Estimates, from a fitted model

ML-estimated band gap [eV]
Pd₂Nb₂DyO₈ is 1.62
Cd₄Y₅RbS₁₂ is 2.68
Na₁.₉₆Tl₀.₀₄CuSbS₃ is 1.78
Cu₃Cs₄Te₁₇As₉ is 0.68
VNa₂I₃O₁₁ is 2.58
orthorhombic NbLiS₂O₇ (Cmc2₁, orthorhombic) is 3.68
BiGa₃B₃AlO₁₂ is 4.03
CsPb₂F₀.₂₆Br₄.₇₄ is 3.61